Output of a DFT surrogate for possibly hypothetical materials (not first-principles results):

## P-3m1 ZrS2(0001) on Fm-3m Cu(100), fit 2
ML-r2SCAN+rVV10 results
remark: this method failed a lab check
interfacial work of separation: 1.30 J m⁻²

## Fm-3m SrO(100) on P3121 AlAsO4(01-12)
ML-r2SCAN+rVV10 results
remark: this method failed a lab check
interfacial work of separation: 1.57 J m⁻²

## hexagonal AuSn(0001) with an orthorhombic ZrSi(010) overlayer
ML-r2SCAN+rVV10 results
remark: this method failed a lab check
interfacial work of separation: 2.20 J m⁻²

## hexagonal Os(0001) with a tetragonal Ti4O5(100) overlayer
ML-r2SCAN+rVV10 results
remark: this method failed a lab check
interfacial work of separation: 3.71 J m⁻²

## Cmcm Pd3Te2(110) on Cmcm ZrSi2(010)
ML-r2SCAN+rVV10 results
remark: this method failed a lab check
interfacial work of separation: 2.88 J m⁻²

## monoclinic AlNbO4(001) with a rhombohedral AlF3(11-20) overlayer
ML-r2SCAN+rVV10 results
remark: this method failed a lab check
interfacial work of separation: 1.03 J m⁻²

## tetragonal BaSrTi2O6(110) [perovskite (100)] with a hexagonal AlN(10-10) overlayer
ML-r2SCAN+rVV10 results
remark: this method failed a lab check
interfacial work of separation: 2.34 J m⁻²

## monoclinic ZrO2(110) with a trigonal GeO2(10-10) overlayer
ML-r2SCAN+rVV10 results
remark: this method failed a lab check
interfacial work of separation: 2.51 J m⁻²

## cubic ZrMo2(111) with a tetragonal CuAl2(101) overlayer
ML-r2SCAN+rVV10 results
remark: this method failed a lab check
interfacial work of separation: 4.37 J m⁻²

## orthorhombic K2PtS2(001) with a cubic NbRh3(111) overlayer
ML-r2SCAN+rVV10 results
remark: this method failed a lab check
interfacial work of separation: 0.63 J m⁻²

## cubic NbN(100) with a cubic TmTl(110) overlayer
ML-r2SCAN+rVV10 results
remark: this method failed a lab check
interfacial work of separation: 2.05 J m⁻²

## Ni2MnHf(111) (Fm-3m) with a cubic Au(100) overlayer
ML-r2SCAN+rVV10 results
remark: this method failed a lab check
interfacial work of separation: 3.68 J m⁻²

## tetragonal AlInP2(100) [zincblende (110)] with a trigonal SnS2(0001) overlayer, fit 2
ML-r2SCAN+rVV10 results
remark: this method failed a lab check
interfacial work of separation: 0.25 J m⁻²

## orthorhombic MoP2(111) with a tetragonal CuAlS2(101) overlayer
ML-r2SCAN+rVV10 results
remark: this method failed a lab check
interfacial work of separation: 1.10 J m⁻²

## tetragonal Sr3Ti2O7(001) with a cubic MgO(100) overlayer
ML-r2SCAN+rVV10 results
remark: this method failed a lab check
interfacial work of separation: 0.69 J m⁻²

## cubic NbO(100) with a cubic Cs(100) overlayer
ML-r2SCAN+rVV10 results
remark: this method failed a lab check
interfacial work of separation: 0.72 J m⁻²

## cubic Rh2P(111) with a rhombohedral Cs2O(0001) overlayer
ML-r2SCAN+rVV10 results
remark: this method failed a lab check
interfacial work of separation: 0.60 J m⁻²

## tetragonal SnO2(100) with a trigonal CaO2H2(0001) overlayer, fit 4
ML-r2SCAN+rVV10 results
remark: this method failed a lab check
interfacial work of separation: 0.31 J m⁻²

## orthorhombic YF3(010) with a tetragonal MoO2(100) overlayer
ML-r2SCAN+rVV10 results
remark: this method failed a lab check
interfacial work of separation: 0.76 J m⁻²

## cubic Bi4Si3O12(100) with a tetragonal MoSi2(101) overlayer
ML-r2SCAN+rVV10 results
remark: this method failed a lab check
interfacial work of separation: 1.31 J m⁻²

## Im-3m Fe(100) on Fd-3m HfW2(100)
ML-r2SCAN+rVV10 results
remark: this method failed a lab check
interfacial work of separation: 5.02 J m⁻²

## monoclinic V2O5(001) with a cubic Ir(100) overlayer
ML-r2SCAN+rVV10 results
remark: this method failed a lab check
interfacial work of separation: 1.12 J m⁻²

## cubic Gd2O3(110) with a cubic KMgF3(100) overlayer
ML-r2SCAN+rVV10 results
remark: this method failed a lab check
interfacial work of separation: 1.36 J m⁻²

## P-3m1 CaI2(0001) on P63/m Ge3N4(0001)
ML-r2SCAN+rVV10 results
remark: this method failed a lab check
interfacial work of separation: 0.25 J m⁻²

## tetragonal Pb2ZrTiO6(100) [perovskite (110)] with a cubic Na(110) overlayer
ML-r2SCAN+rVV10 results
remark: this method failed a lab check
interfacial work of separation: 1.10 J m⁻²

## cubic AlP(110) with a hexagonal TaSi2(0001) overlayer
ML-r2SCAN+rVV10 results
remark: this method failed a lab check
interfacial work of separation: 1.78 J m⁻²

## rhombohedral MgCN2(01-12) with a rhombohedral YOF(0001) overlayer
ML-r2SCAN+rVV10 results
remark: this method failed a lab check
interfacial work of separation: 0.68 J m⁻²

## cubic C(111) with a tetragonal Nb4O5(100) overlayer, fit 3
ML-r2SCAN+rVV10 results
remark: this method failed a lab check
interfacial work of separation: 4.86 J m⁻²

## cubic SrTiO3(100) with a rhombohedral Ca2AsI(10-14) overlayer
ML-r2SCAN+rVV10 results
remark: this method failed a lab check
interfacial work of separation: 1.12 J m⁻²

## Pna21 ZnSiN2(010) on F-43m AlAs(100)
ML-r2SCAN+rVV10 results
remark: this method failed a lab check
interfacial work of separation: 1.98 J m⁻²

## monoclinic La2SiO5(010) with a cubic PdCu3(100) overlayer, fit 2
ML-r2SCAN+rVV10 results
remark: this method failed a lab check
interfacial work of separation: 1.01 J m⁻²

## tetragonal SnO2(110) with a cubic NaBr(110) overlayer
ML-r2SCAN+rVV10 results
remark: this method failed a lab check
interfacial work of separation: 0.77 J m⁻²